ML estimates.

According to ML-r2SCAN, MgScTi3V3Ge8 (Cm) has a shear elastic modulus of 75 GPa.

According to ML-r2SCAN, MgSr11Ba24O36 (Pm) has a static dielectric constant κ of 32.1.

According to ML-r2SCAN, the (111) surface of Na3Bi (Fm-3m) has an ionization potential of 2.67 eV.

At the ML-r2SCAN+rVV10 level, amorphous Zr59Ta21Fe20 oxide (remark: a learned potential made the glass) shows a modulus of elasticity in tension of 121 GPa.